ML-r²SCAN+U gives NiFe$_2$O$_4$ (#12) (remark: without LO-TO splitting) a top optical phonon of 678 cm-1.